Calculated results with some random noise added

Crystal & System & Theory & Remark & Transition level above valence band (+4/+2) [eV] \\
\hline
m-HfO$_2$ & $\mathrm{Ca_{Hf}}$-$\mathrm{C_{O}}$ & approximate DFT-HSE06 & the host may rearrange around C_O–Ca_Hf(+4) & 2.68 \\